Estimates, from a fitted model

Columns: ML-estimated elastic constant C44 [GPa]; ML-estimated melting point [K]; ML-estimated thermal conductivity κ [W/(m K)]
Zn$_{0.98}$H$_{2}$I$_{0.02}$O$_{2}$ is 12 834 5.7
In$_{0.99}$Au$_{0.01}$I$_{3}$ is 8 594 0.63
CsF$_{3}$Zn is 22 991 2.01
ZnRh2Se0.3S3.7 is 49 1553 5.2
As$_{0.4}$Ca$_{5.6}$ is 13 1034 28.1
CuI$_{2}$ is 9 649 1.48
KLiSeO4 (P63) is 17 911 1.61
Fe2.925Ca0.081Li0.0414Mg0.0276Al1.9Si3O12 (Ia-3d) is 90 1736 4.40
Sb$_{5.6}$Mo$_{3}$Se$_{1.4}$ is 72 1481 3.53
O$_{12}$Rh$_{2}$Se$_{3}$ is 54 949 6.4
Cd$_{2}$Si is 33 854 7.4
As$_{5}$Ba$_{4}$GaTi is 21 1596 0.99
AgBrI$_{4}$Sn$_{2}$ is 9 577 0.275
HF$_{0.5}$Br$_{0.5}$ is 2.9 176 1.56
Ti$_{0.28}$V$_{0.72}$ is 38 1698 14.8
B$_{2}$CCo$_{2}$Sm is 58 1938 22.4
As$_{6}$Pt$_{3}$S$_{20}$Sn is 26 858 5.6
Fe$_{0.6}$Co$_{0.4}$ is 120 1726 115
Al$_{1.18}$Pt$_{2.82}$ is 100 1732 19.1
Ho$_{0.95}$Cr$_{0.05}$I$_{3}$ (R$\bar{3}$) is 8 1145 0.81
Al1.49Ni2.51 is 100 1554 29.5
Nb$_{0.71}$Pb$_{0.29}$ is 47 1692 9.1
PbMg$_{0.09}$Nb$_{0.91}$O$_{3}$ is 50 1378 1.33
Br$_{5}$CsSi is 4.4 484 0.391
V$_{0.3}$Pt$_{0.7}$ is 150 1946 25.9
Ta$_{0.4}$Nb$_{0.6}$C$_{0.94}$ is 200 3708 49.1
Fe$_{0.35}$Ni$_{0.65}$ is 110 1660 129
Fe$_{2}$O$_{2}$S is 40 1255 4.76
In$_{2}$Mg$_{3}$O$_{12}$Si$_{3}$ is 74 2063 4.17
BaF$_{3}$Rb is 14 1299 1.89
C$_{2}$Re is 300 2772 130
Se$_{8}$W$_{2}$Zr is 14 1130 1.35